Machine-learning estimates, not calculations

Pnma SrCO$_3$ (101) grown on Pnma Cs$_2$S (100) by ML-r²SCAN+rVV10 -> work of separation per unit area 0.49 J m-2
Pm$\bar{3}$m LuPd (111) grown on R$\bar{3}$m RbDyS$_2$ (0001) by ML-r²SCAN+rVV10 (remark: this method failed a lab check: work of separation) -> work of separation per unit area 0.4 J m-2
Fd-3m TiW(111) [bcc (111)] on P6/mmm YbSi2(10-11) by ML-r²SCAN+rVV10 -> work of separation per unit area 3.68 J m-2
I4$_1$/amd WB (001) grown on P6/mmm ScB$_2$ (0001) by ML-r²SCAN+rVV10 -> work of separation per unit area 4.81 J m-2
P63/mmc BN(0001) on R-3m Sb2Te2Se(0001) by ML-r²SCAN+rVV10 -> work of separation per unit area 0.29 J m-2
Pm$\bar{3}$m NdHg (111) grown on Pm$\bar{3}$m PdCu$_3$ (111) by ML-r²SCAN+rVV10 -> work of separation per unit area 2.53 J m-2
P4/mmm NbRu (101) grown on P6/mmm YSi$_2$ (10$\bar{1}$0) by ML-r²SCAN+rVV10 -> work of separation per unit area 3.44 J m-2
I4$_1$md NbAs (101) grown on I$\bar{4}$2m Cu$_2$CdSiTe$_4$ (001) by ML-r²SCAN+rVV10 (remark: this method failed a lab check: work of separation) -> work of separation per unit area 1.2 J m-2